# Neural-network predictions for known or invented materials (not simulated directly)

We ran ML-hybrid DFT (HSE06) on the (001) facet of Sr2GeO3 in Immm (from the bulk band edges) and found that its VBM depth below vacuum is 3.40 eV. We ran ML-hybrid DFT (HSE06) on the (010) facet of BaW2O7 in P-1 (from the bulk band edges) and found that its VBM depth below vacuum is 7.59 eV. When the (10-10) facet of CuBr in P-3m1 (from the bulk band edges) is calculated with ML-hybrid DFT (HSE06), the VBM depth below vacuum is 6.02 eV. When the (101) facet of MgSc2Al3CuSe9 in I-42d (from the bulk band edges) is calculated with ML-DFT (r2SCAN), the VBM depth below vacuum is 5.74 eV. We ran ML-hybrid DFT (HSE06) on the (010) surface of Cd3Te2S in Cc (from the bulk band edges) and found that its VBM depth below vacuum is 5.94 eV. We ran ML-hybrid DFT (HSE06) on the (111) facet of Rb4PbU3O12 in Im-3m (from the bulk band edges) and found that its VBM depth below vacuum is 5.29 eV. We ran ML-DFT (r2SCAN) on the (100) surface of NaAlO2 in Pna21 (from the bulk band edges) and found that its VBM depth below vacuum is 6.39 eV. When the (100) facet of K2TiO3 in C2/c (from the bulk band edges) is calculated with ML-DFT (r2SCAN), the VBM depth below vacuum is 3.91 eV. We ran ML-r2SCAN+rVV10 on the (110) surface of Cs2ZnH4 in P42/mnm (from the bulk band edges) and found that its VBM depth below vacuum is 4.39 eV. We ran ML-r2SCAN+rVV10 on the (1110) facet of ordered CdTe0.2Se0.8 in I-4m2 (from the bulk band edges) and found that its VBM depth below vacuum is 5.73 eV. When the (100) facet of La3BO3P2 in Pnma (from the bulk band edges) is calculated with ML-DFT (r2SCAN), the VBM depth below vacuum is 3.86 eV. We ran ML-r2SCAN+U on the (102) facet of Cu2VO(P2O7) in P21/c (from the bulk band edges) and found that its VBM depth below vacuum is 6.27 eV. When the (100) facet of Y6Ir4C15O30 in C2/m (from the bulk band edges) is calculated with ML-DFT (r2SCAN), the VBM depth below vacuum is 5.76 eV. When the (11-23) facet of Ca2Zr7O16 in R-3 (from the bulk band edges) is calculated with ML-DFT (r2SCAN), the VBM depth below vacuum is 6.82 eV. When the (10-1) surface of SrGe2O5 in C2/c (from the bulk band edges) is calculated with ML-hybrid DFT (HSE06), the VBM depth below vacuum is 7.92 eV. When the (001) facet of BeSi3As2 in P-4m2 (from the bulk band edges) is calculated with ML-DFT (r2SCAN), the VBM depth below vacuum is 4.98 eV.